# Surrogate-model predictions for possibly hypothetical materials (not calculations)

formula, functional, remark, static dielectric constant
"amorphous Te-Ge-In (35 at.% Ge and 20 at.% In, balance Te)", ML-r2SCAN meta-GGA, a learned potential made the glass, 29.3
amorphous Ga43In35Al17Zn5 oxide, ML-r2SCAN meta-GGA, a learned potential made the glass, 12.6
amorphous Zn85Ti9In6 oxide, ML-r2SCAN meta-GGA, a learned potential made the glass, 14.0
amorphous Si₃₀.₁Al₉.₅O₃₂.₆N₂₇.₈, ML-r2SCAN meta-GGA, a learned potential made the glass, 7.00